strontium sulfide (SrS) (space group P2₁2₁2₁), neutral V_S, sulfur-rich environment | ML-r²SCAN+rVV10 | energy of formation: 5.25 eV
GaSc₃N₂ (space group P6₃/mmc), neutral V_N, nitrogen-rich environment | ML-r2SCAN meta-GGA | energy of formation: 5.00 eV
CrMnSeO₆ (space group P2₁2₁2), neutral V_O, oxygen-rich environment | ML-r2SCAN meta-GGA | energy of formation: 1.42 eV
MoBiN₃ (space group R3c), neutral V_N, nitrogen-rich environment | ML-r2SCAN meta-GGA | energy of formation: 0.83 eV